Calculated results with some random noise added

Within approximate HSE06, Ca on Hf's site next to interstitial H in monoclinic HfO2 [P21/c] is found to have a (-1/-3) transition level below the conduction band of 0.84 eV.